Surrogate-model predictions

HfSiO4 (I41/amd), Co migration by the interstitial mechanism, zircon-type, charge +3; surrogate DFT-r2SCAN; migration barrier: 1.07 eV